README: all listed values are machine-learned estimates of what the stated method would give and should not be cited as calculations or measurements. Some random noise has been added.

If you need the segregation energy for Ni2Si (Co2Si type) on Ge(111) with substitutional Se on the Ge site at the interface (remark: an idealized interface), ML-estimated r2SCAN gives about -2.0 eV.
ML-estimated r2SCAN | a single Al interstitial placed at the PdSi-on-Si(110) interface (remark: an idealized interface) | segregation energy (final minus initial energy as the dopant leaves the semiconductor interior for the best interface site) | -2.7 eV
Estimated bulk-to-interface segregation energy for Pt2Ge on Si(001) with N occupying one Si site at the interface (remark: an idealized interface) (ML-estimated r2SCAN): about -1.7 eV.
System: one Ru atom in an interstitial position at the Ge(001) face beneath a layer of ZrGe (remark: an idealized interface); functional: ML-estimated r2SCAN; minimum segregation energy (interface minus semiconductor interior, at the most favourable site): -3.1 eV.
In the case of an interface between Nb4N5 (relaxed from COD 1539323) and Si(001) containing Al occupying one Si site (remark: an idealized interface), the segregation energy (best interface site versus semiconductor bulk, negative values favour pile-up) from ML-estimated r2SCAN is -1.2 eV.
Turning to an extra Ag atom between lattice sites at the buried interface of Yb3Ge5 (AlB2 type with ordered vacancies)-covered SiGe(001) (remark: an idealized interface), the ML-estimated r2SCAN interface segregation energy amounts to -2.3 eV.
Result for NiGa on SiGe(001) with Ga on the Si sublattice at the interface (remark: an idealized interface), ML-estimated r2SCAN level, segregation energy (final minus initial energy as the dopant leaves the semiconductor interior for the best interface site): -0.64 eV.
